Predictions of a model fitted to DFT (not simulated directly).

| Compound | Symmetry | Case | Method | Result |
|---|---|---|---|---|
| Ag2CdGeSe2S2 | C2 | at 300 K | ML-r²SCAN+rVV10 | lattice thermal conductivity without isotope scattering 0.43 W/m-K |
| PdGeS3 | Pmma | - | ML-r²SCAN+rVV10 | isotropic average of the lattice thermal conductivity tensor at 300 K without isotopic disorder (phonon Boltzmann equation, r2SCAN meta-GGA) 17.4 W/m-K |
| KNa2Ca3As3O12 | Cm | at 300 K | ML-r2SCAN meta-GGA | lattice thermal conductivity without isotope scattering 1.28 W/m-K |
| Cs6Li2Cu4SnGe3Se16 | P1 | at 300 K | ML-r²SCAN+rVV10 | lattice thermal conductivity without isotope scattering 0.38 W/m-K |
| Al2Bi4O9 | P321 | temperature: 300 | ML-r2SCAN meta-GGA | isotropic average of the lattice thermal conductivity tensor at 300 K without isotopic disorder (phonon Boltzmann equation, r2SCAN meta-GGA) 1.30 W/m-K |
| Li4Ca2MgSi2N6 | C2/m | at 300 K | ML-r2SCAN meta-GGA | lattice thermal conductivity without isotope scattering 7.4 W/m-K |
| Ca3ZnO4 | R3m | at 300 K | ML-r2SCAN meta-GGA | lattice thermal conductivity without isotope scattering 8.0 W/m-K |
| Sm3ReO7 | Amm2 | at 300 K | ML-r2SCAN meta-GGA | lattice thermal conductivity without isotope scattering 2.69 W/m-K |
| CsFe2Se3 | Cmcm | at 300 K | ML-r²SCAN+rVV10 | lattice thermal conductivity without isotope scattering 1.34 W/m-K |
| HC | C2/m | temperature: 300 | ML-r²SCAN+rVV10 | isotropic average of the lattice thermal conductivity tensor at 300 K without isotopic disorder (phonon Boltzmann equation, r2SCAN meta-GGA) 10.0 W/m-K |
| SmRbSe2 | P-42_1m | - | ML-r2SCAN meta-GGA | isotropic average of the lattice thermal conductivity tensor at 300 K without isotopic disorder (phonon Boltzmann equation, r2SCAN meta-GGA) 2.11 W/m-K |
| HgSr3Te4 | P-43m | temperature: 300 | ML-r²SCAN+rVV10 | isotropic average of the lattice thermal conductivity tensor at 300 K without isotopic disorder (phonon Boltzmann equation, r2SCAN meta-GGA) 0.68 W/m-K |
| AcTaON2 | Pmc21 | at 300 K | ML-r2SCAN meta-GGA | lattice thermal conductivity without isotope scattering 5.5 W/m-K |
| Mg3Al4Cd3Te12 | P2_1/c | - | ML-r²SCAN+rVV10 | isotropic average of the lattice thermal conductivity tensor at 300 K without isotopic disorder (phonon Boltzmann equation, r2SCAN meta-GGA) 1.88 W/m-K |
| FeIn2GaO6 | R3 | at 300 K | ML-r²SCAN+U | lattice thermal conductivity without isotope scattering 9.7 W/m-K |
| Sc2OTe2 | P2_1/c | temperature: 300 | ML-r2SCAN meta-GGA | isotropic average of the lattice thermal conductivity tensor at 300 K without isotopic disorder (phonon Boltzmann equation, r2SCAN meta-GGA) 2.41 W/m-K |
| Be3SnTe4 | Pm | at 300 K | ML-r2SCAN meta-GGA | lattice thermal conductivity without isotope scattering 7.1 W/m-K |
| Al2TeO6 | P321 | at 300 K | ML-r2SCAN meta-GGA | lattice thermal conductivity without isotope scattering 17.7 W/m-K |
| KNaHf4N6 | P-1 | temperature: 300 | ML-r2SCAN meta-GGA | isotropic average of the lattice thermal conductivity tensor at 300 K without isotopic disorder (phonon Boltzmann equation, r2SCAN meta-GGA) 7.9 W/m-K |
| YCuSnSe3 | P2_1/m | - | ML-r²SCAN+rVV10 | isotropic average of the lattice thermal conductivity tensor at 300 K without isotopic disorder (phonon Boltzmann equation, r2SCAN meta-GGA) 0.90 W/m-K |
| Mg3NiSi4P8 | P4_12_12 | temperature: 300 | ML-r²SCAN+rVV10 | isotropic average of the lattice thermal conductivity tensor at 300 K without isotopic disorder (phonon Boltzmann equation, r2SCAN meta-GGA) 9.4 W/m-K |
| Ge2TcO6 | Pbcn | at 300 K | ML-r2SCAN meta-GGA | lattice thermal conductivity without isotope scattering 22.5 W/m-K |
| Al2W3Br6O9 | Cc | - | ML-r²SCAN+D4 | isotropic average of the lattice thermal conductivity tensor at 300 K without isotopic disorder (phonon Boltzmann equation, r2SCAN meta-GGA) 1.82 W/m-K |
| HfH2CPa2O6 | C2/m | at 300 K | ML-r²SCAN+U | lattice thermal conductivity without isotope scattering 5.1 W/m-K |
| Na2Sr3PaS6 | C2/m | - | ML-r²SCAN+rVV10 | isotropic average of the lattice thermal conductivity tensor at 300 K without isotopic disorder (phonon Boltzmann equation, r2SCAN meta-GGA) 3.5 W/m-K |
| SeSINO11 | P-1 | - | ML-r2SCAN meta-GGA | isotropic average of the lattice thermal conductivity tensor at 300 K without isotopic disorder (phonon Boltzmann equation, r2SCAN meta-GGA) 1.85 W/m-K |
| BaInOF3 | P2_1/c | at 300 K | ML-r2SCAN meta-GGA | lattice thermal conductivity without isotope scattering 1.44 W/m-K |
| AlVO3 | P-1 | at 300 K | ML-r2SCAN meta-GGA | lattice thermal conductivity without isotope scattering 19.0 W/m-K |
| Tl2Hg2S5 | Pa-3 | at 300 K | ML-r2SCAN meta-GGA | lattice thermal conductivity without isotope scattering 0.36 W/m-K |
| Cd2BeSe3 | Cmc2_1 | temperature: 300 | ML-r²SCAN+rVV10 | isotropic average of the lattice thermal conductivity tensor at 300 K without isotopic disorder (phonon Boltzmann equation, r2SCAN meta-GGA) 4.8 W/m-K |
| SrBeZn7Cd7O16 | Pnma | at 300 K | ML-r2SCAN meta-GGA | lattice thermal conductivity without isotope scattering 2.64 W/m-K |
| SrBaTe2 | R-3m | at 300 K | ML-r²SCAN+rVV10 | lattice thermal conductivity without isotope scattering 6.3 W/m-K |